Machine-learning estimates, not calculations

[ML-estimated r²SCAN+rVV10] ZnTe(100) [F-43m]/GaS(0001) [P6_3/mmc] junction: W_sep = 0.23 J m⁻²
[ML-estimated r²SCAN+rVV10] GeTe(100) [Fm-3m]/Ca4Sb2O(001) [I4/mmm] junction: W_sep = 0.69 J m⁻²